Within ML-DFT-r2SCAN, Sc3Cu (space group Pnma) is found to have a ρ of 3.90 g/cc.

HfAl2Ni2 (space group P4/mbm) was studied in ML-DFT-r2SCAN, where its solar absorptance α_s (opaque) equals 43.6 %.

Within ML-r2SCAN+rVV10 shifted to the HSE06 gap, KNa₂AcAs₂ (space group P3̄m1) is found to have a direct absorption onset at α = 1 μm⁻¹ of 1.73 eV.

Within ML-r2SCAN with HSE06 band edges, Br on O's site in AlGeO3 (space group P-31m) (in the growth that favours it most) (remark: further charges may be stable) is found to have a defect formation energy of the 0 charge state for E_F at the valence band edge of 3.37 eV.